crystal  theory  remark  static relative permittivity
a-Hf₀.₅₃Sc₀.₄₇O₁.₅₁N₀.₁₇  ML-r²SCAN  a learned potential made the glass  21.0